Rough figures, taken from calculations and perturbed at random

compound; symmetry; case; theory; remark; result
hexagonal boron nitride; -; interstitial Ca (Caᵢ) diffusion, 2+ charge state; approximate r2SCAN; -; migration barrier (within the (0 0 1) plane) 0.34 eV
bixbyite diindium trioxide; -; diffusion of In-site La via In vacancies, 3- charge state; approximate r2SCAN; -; migration barrier (in all three dimensions) 1.9 eV
orthorhombic yttrium(III) fluoride; -; interstitial Fe (Feᵢ) diffusion, 3+ charge state, unpaired electrons: 5; approximate HSE06; -; migration barrier (along [0 1 0]) 1.35 eV
zinc-blende ZnTe; -; diffusion of Zn-site Cd via Zn vacancies, 2- charge state; approximate r2SCAN; -; migration barrier (in all three dimensions) 1.41 eV
MgO; Fm-3m; Sn migration by the interstitial mechanism, rock-salt, charge +4; approximate r2SCAN; -; migration barrier (in all three dimensions) 2.52 eV
wurtzite zinc monoxide; -; interstitial Pd (Pdᵢ) diffusion, 1+ charge state, unpaired electrons: 1; approximate r2SCAN; -; migration barrier (within the (0 0 1) plane) 0.24 eV
orthorhombic nickel monosilicide; -; interstitial F (Fᵢ) diffusion; approximate r2SCAN; -; migration barrier (along [0 1 0]) 1.45 eV
rhombohedral lithium metatantalate; -; interstitial Sb (Sbᵢ) diffusion, 5+ charge state; approximate HSE06; -; migration barrier (within the (0 0 1) plane) 4.05 eV
HfSiO4; I41/amd; Fe migration by the interstitial mechanism, zircon-type, charge +3, unpaired electrons: 5; approximate HSE06; -; migration barrier (along [0 0 1]) 0.05 eV
La2O3; P-3m1; N migration by the vacancy mechanism, hexagonal, on O's site, paired with a vacancy of O, charge -1; approximate HSE06; At the highest saddle the closed shell isn't the lowest electronic state; migration barrier (within the (0 0 1) plane) 1.47 eV
4H-carborundum; -; interstitial Ge (Geᵢ) diffusion, 2+ charge state; approximate r2SCAN; -; migration barrier (within the (0 0 1) plane) 1.87 eV
InGaAs2; P-4m2; Ni migration by the interstitial mechanism, ordered zinc-blende, charge 0; approximate r2SCAN; -; migration barrier (in all three dimensions) 0.61 eV